Surrogate-model predictions for possibly hypothetical materials (not first-principles results):

When a (100)-oriented surface of strontium pyrophosphate (Sr2P2O7) (P-1) is calculated with ML-DFT (r2SCAN), the surface energy is 0.55 J/m².
We ran ML-r2SCAN+rVV10 with HSE06 band edges on rhombohedral SrCeN2(10-14) with a rock-salt KI(100) overlayer and found that its valence offset (film less substrate) is -2.34 eV.
When Hg0.3125Cd0.6875S/In0.5Ga0.5As0.875P0.125 on In0.375Al0.625As(001) is calculated with ML-HSE06 + SOC (remark: this method failed a lab check), the electron barrier from the first layer into the second is 0.38 eV.
We ran ML-DFT (r2SCAN) on Rb2ZnHfSeTe3 (Cm) and found that its estimated band gap is 1.08 eV.